crystal, space group, method, maximum thickness-shear electromechanical coupling coefficient k² [%]
Ba7CaSi7SnAs12P4, C2, ML-r²SCAN+rVV10 and r²SCAN, 1.3
Na5AuF4, Cm, ML-r2SCAN, 2.4
ZnAlSbSe, R3m, ML-r²SCAN+rVV10 and r²SCAN, 0.2
FrHg3Be3B3O9F4, R3m, ML-r2SCAN, 1.7
VIn2MgO6, P1, ML-r²SCAN+U and HSE06, 9.9
NaIO3 (sodium iodate), R3c, ML-r2SCAN, 28.2
Ba3PO4F3, P1, ML-r2SCAN, 4.0
Li8N2Se, I41md, ML-r2SCAN, 4.2
W2CaSrO8, I-4m2, ML-r2SCAN, 0.2
GaScAsP, Pm, ML-r2SCAN, 1.5
Li8N2S, I41md, ML-r2SCAN, 4.8
Ba3NiP4, I-42m, ML-r2SCAN, 1.2
BiYSr2S5, Cm, ML-r2SCAN, 2.9
Hf2O7W, Pmn21, ML-r²SCAN+rVV10 and r²SCAN, 2.2
Sb5Y11O24, P1, ML-r2SCAN, 4.8
K2PdTeSe, Imm2, ML-r2SCAN, 0.7
SrNbVO6, P212121, ML-r2SCAN, 0.7
MgIn2ZrO6, R3, ML-r2SCAN, 1.8
Na5Ho4Sn4O16F, I-4, ML-r2SCAN, 1.0
Ba6CoGe2Sb7, P-62m, ML-r²SCAN+rVV10 and r²SCAN, 0.8
Se4Br2O15, P1, ML-r²SCAN+rVV10 and r²SCAN, 5.7
Ti2Ir2GaSb, I-42d, ML-r2SCAN, 1.6
AgNiSbF6, P3, ML-r²SCAN+U+rVV10 and HSE06, 16.5
B5NbF4, Cm, ML-r2SCAN, 3.2